formula; space group; theory; bulk modulus B [GPa]
tetragonal Hf₉Te₃As₂P₄S₆; No. 123; ML-r²SCAN+rVV10; 57
triclinic Cs₂B₃ON₃; No. 2; ML-r²SCAN+rVV10; 46.0
trigonal GdGeSbO₆; No. 149; ML-r2SCAN; 166
triclinic TlNa₇(P₂O₇)₄; No. 1; ML-r2SCAN; 42.3
Sr3Ca2P3; P63/mcm; ML-r²SCAN+rVV10; 45.1
tetragonal ScNi₉In₂; No. 127; ML-r2SCAN; 168
tetragonal BaSr₂Mg; No. 99; ML-r2SCAN; 13.3
hexagonal Sr₆PdAl₂; No. 189; ML-r²SCAN+rVV10; 24.1